Formula, Space group, System, Theory, Result
NaBa3SbO6, R-3c, at 300 K, ML-r²SCAN, isotopically pure lattice thermal conductivity 4 W/(m K)
SrCaB12O8N8, C2, temperature: 300, ML-r²SCAN, mean lattice thermal conductivity with one isotope of each element at 300 K by the Boltzmann equation in r2SCAN 10 W/(m K)
Cd3Hg3Te5S, P3m1, temperature: 300, ML-r2SCAN+rVV10, mean lattice thermal conductivity with one isotope of each element at 300 K by the Boltzmann equation in r2SCAN 0.6 W/(m K)
Ca3Hg3PdO8, P-1, at 300 K, ML-r2SCAN+U, isotopically pure lattice thermal conductivity 6 W/(m K)
AgZn2InSe4, P1, temperature: 300, ML-r²SCAN, mean lattice thermal conductivity with one isotope of each element at 300 K by the Boltzmann equation in r2SCAN 2.4 W/(m K)
SrSnSi3O9, P-6c2, at 300 K, ML-r²SCAN, isotopically pure lattice thermal conductivity 4 W/(m K)
Co2(TeO3)I2, P21/m, at 300 K, ML-r2SCAN+U+rVV10, isotopically pure lattice thermal conductivity 1.9 W/(m K)
Ga7Te10, R32, temperature: 300, ML-r²SCAN, mean lattice thermal conductivity with one isotope of each element at 300 K by the Boltzmann equation in r2SCAN 1.3 W/(m K)
CuHgInS3, P21, -, ML-r²SCAN, mean lattice thermal conductivity with one isotope of each element at 300 K by the Boltzmann equation in r2SCAN 1.3 W/(m K)
Sr2GaTaO6 (strontium gallium tantalate), Fm-3m, -, ML-r²SCAN, mean lattice thermal conductivity with one isotope of each element at 300 K by the Boltzmann equation in r2SCAN 6 W/(m K)
AlIrO3, P2, at 300 K, ML-r²SCAN, isotopically pure lattice thermal conductivity 35 W/(m K)
ScY3S6, P21/m, at 300 K, ML-r²SCAN, isotopically pure lattice thermal conductivity 3.0 W/(m K)
SrGa2O4 (strontium gallate), Ama2, -, ML-r2SCAN+rVV10, mean lattice thermal conductivity with one isotope of each element at 300 K by the Boltzmann equation in r2SCAN 1.5 W/(m K)
Zn2Mn2Ta2O9, P-3c1, at 300 K, ML-r2SCAN+U, isotopically pure lattice thermal conductivity 2.8 W/(m K)
Na2PdC2, P-3m1, at 300 K, ML-r²SCAN, isotopically pure lattice thermal conductivity 7 W/(m K)
Cd3Se2S, P63/mmc, temperature: 300, ML-r²SCAN, mean lattice thermal conductivity with one isotope of each element at 300 K by the Boltzmann equation in r2SCAN 3.0 W/(m K)